Surrogate-model predictions

4H-SiC (space group P63mc), F on C's site next to N on Si's site; ML-estimated HSE06 hybrid DFT; binding energy (positive if they attract) (between neutral defects) 3.47 eV